Within an ML model of a dielectric-dependent hybrid with spin–orbit coupling, a β-Ga$_{1.75}$In$_{0.25}$O$_3$/β-AlGa$_{0.5}$In$_{0.5}$O$_3$ heterostructure, strained to β-Al$_{0.5}$Ga$_{1.5}$O$_3$ ($\bar{2}$01) (remark: this method failed a lab check) is found to have a band offset VBM(β-In$_{0.25}$Ga$_{1.75}$O$_3$) − VBM(β-AlIn$_{0.5}$Ga$_{0.5}$O$_3$) of -0.1 eV.